ML-HSEsol gives Mg6Cd6Ge12BiP23 [P1, #1] a predicted band gap of 1.67 eV.
ML-DFT-HSE06 predicts that the (101) facet of lithium cadmium tin telluride (Li2CdSnTe4) [I-42m, #121] (from the bulk band edges) has an IP of 5.70 eV.
ML-DFT-HSE06 predicts that Ca vacancy in CaCd2Se3 [Cc] (remark: further charges may be stable) has a transition level ε(-/0) measured from the VBM of 1.02 eV.
an ML model of a dielectric-dependent hybrid with spin–orbit coupling gives the BaHf0.75Ti0.25O3/AgTaO3 interface on a (001) PbSn0.75Ti0.25O3 substrate (remark: this method failed a lab check) a valence-band offset (BaHf0.75Ti0.25O3 minus AgTaO3) of -0.74 eV.
ML-r2SCAN+rVV10 gives AgAlBr4 [P-42c] a bulk modulus B_0 of 13.3 GPa.
ML-DFT-r2SCAN predicts that YPt7 [P63/mmc] has a bulk modulus B_0 of 221 GPa.
ML-DFT-r2SCAN gives the Nd–Tm antisite pair in neodymium thulium oxide (NdTm7O12) [C2/c, #15] (charge: 0) an energy cost of swapping two nearby atoms of 0.00 eV.
ML-optB86b-vdW gives In2SnC6N3H24Cl7Br2 [P1, #1] a formation enthalpy of -0.49 eV per atom.
ML-r2SCAN with HSE06 band edges predicts that N_{S} in La3CuSiS7 [P6_3, #173] (defect formation energy minimized over growth conditions) (remark: further charges may be stable) has an energy of defect formation with the Fermi level at the gap centre of 2.12 eV.
ML-DFT-r2SCAN gives Sr2InAuAs2 [P4/mmm] a predicted band gap of 0.00 eV.
ML-r2SCAN+rVV10 gives RuAl(110) on YAlO3(010) (orthorhombic perovskite structure) (remark: this method failed a lab check) a W_sep of 2.22 J/m^2.
ML-DFT-r2SCAN gives the β-Ga2O3(-201)/ScAu interface an interfacial energy σ of -4.12 J/m^2.